As2Te3 (arsenic telluride) [C2/m, No. 12], Te-site Cl, optimal growth conditions for forming the defect; ML-r2SCAN+rVV10 with HSE06 band edges (remark: further charges may be stable); formation energy with Fermi level in mid gap: 0.65 eV
monolayer GeS supported on NbSe2; ML-r2SCAN+rVV10; unrelaxed work of separation: 0.34 J/m²
CuSPN [P63mc], interstitial S; ML-r2SCAN with HSE06 band edges (remark: further charges may be stable); transition level above valence band (0/-1): 1.32 eV
Y impurity in Pd at T = 600 K; ML-r2SCAN; free energy of segregation to grain boundaries: -0.44 eV
LaRu2Sb [Fm-3m, No. 225], (111) surface; ML-r2SCAN+rVV10; work function: 2.75 eV
Ac2CsMoO9Ta [P-1, No. 2]; ML-HSE06 (remark: without LO-TO splitting); highest zone-center phonon: 929 cm-1
O21Sr16Ta6 [P6/mmm, No. 191], (11-20) surface; ML-r2SCAN; adsorption energy of H by r2SCAN: -0.95 eV
Br14Ca30Cl5N15Si [I4mm, No. 107]; ML-HSE06; estimated band gap: 3.20 eV
Mg2O4Ta [I4_1/amd, No. 141], (100) surface, from the bulk band edges; ML-r2SCAN; ionization potential: 3.06 eV
NbO8S2Sb [Cmce, No. 64]; ML-r2SCAN; electron effective mass: 2.26 m_e
S6Y5 [C2/m, No. 12]; ML-r2SCAN; resistivity at 300 K: 27.5 μΩ cm
Ruddlesden-Popper dicalcium manganate [I4_1/acd, No. 142], (110) surface, from the bulk band edges; ML-r2SCAN+U; ionization potential: 5.60 eV
Bi3S2Te [P-3m1, No. 164]; ML-r2SCAN+rVV10; estimated band gap: 0.00 eV
BiLa2O6Sc [P2_1/m, No. 11], Bi antisite on the Sc site, optimal growth conditions for forming the defect; ML-r2SCAN with HSE06 band edges (remark: further charges may be stable); formation energy with Fermi level in mid gap: 0.63 eV
a-Al0.64Si0.23Mg0.09La0.04O1.57; ML-r2SCAN+rVV10 (remark: a learned potential made the glass); formation energy: -3.16 eV/atom
EuSnZn [Pnma, No. 62], (112) surface; ML-r2SCAN; work function: 3.63 eV
a-Ag20Se31Si49; ML-r2SCAN (remark: a learned potential made the glass); static dielectric constant: 16.8
Hf3In4Te12 [P1, No. 1], In antisite on the Hf site; ML-r2SCAN with HSE06 band edges (remark: further charges may be stable); transition level above valence band (0/-1): 0.08 eV
amorphous Ta44Hf40Zn12Si4 oxide; ML-r2SCAN+rVV10 (remark: a learned potential made the glass); density: 8.07 g/cm³
ZrTe3/AlGaN2 (0001); ML-r2SCAN with HSE06 band edges (remark: this method failed a lab check); electron barrier: 1.08 eV
a-Si0.46B0.44Sr0.1OxNy (N/(N+O) = 0.19); ML-r2SCAN+rVV10 (remark: a learned potential made the glass); formation energy: -2.45 eV/atom
AlSiS3 [P-31m]; ML-HSE06; estimated band gap: 3.21 eV
Co2CrIn4Sc2 [C2, No. 5]; ML-r2SCAN+rVV10; formation energy: -0.21 eV/atom
LiPO3NH3 [P63], O vacancy; ML-HSE06 (remark: further charges may be stable); transition level above valence band (+1/0): 2.50 eV
Zn2NiTa2O8 [Amm2]; ML-r2SCAN+U; hole mass: 2.99 m_e
a-Ge41S24Se29Si6; ML-r2SCAN with HSE06's shift (remark: a learned potential made the glass; this method failed a lab check); estimated Tauc gap: 1.11 eV
AlFeRuSi [F-43m, No. 216], (100) surface; ML-RPBE; adsorption energy of H by RPBE: -0.47 eV
largely disordered AlCd/ZrO2 interface; ML-r2SCAN (remark: a learned potential made the glass); unrelaxed work of separation: 1.89 J/m²
SiO2 [P42/mnm], N on O's site; ML-r2SCAN with HSE06 band edges (remark: further charges may be stable); transition level above valence band (0/-1): 2.75 eV
amorphous Ir68In28Al4 oxide; ML-r2SCAN (remark: a learned potential made the glass); static dielectric constant: 14.6
O6Sc2SnTi [P-3, No. 147]; ML-HSE06; electronic permittivity: 4.70
MoSeS [P-6m2], Se on S's site, in the growth that favours it most; ML-r2SCAN+rVV10 with HSE06 band edges (remark: further charges may be stable); formation energy with Fermi level in mid gap: -0.09 eV